Machine-learning estimates for possibly hypothetical materials

triclinic Ca2LuInTe4 [P-1] was studied in ML-r2SCAN+rVV10, where its static dielectric constant equals 21.2.